the (110) LiN₃Sn₂ surface (Cmc2₁) was studied in ML-r²SCAN+rVV10, where its VBM depth below vacuum equals 5.57 eV. Within ML-r²SCAN+rVV10, the silver(110)/ML MoSi₂N₄ junction is found to have an ideal work of separation (unrelaxed) of 0.43 J/m2.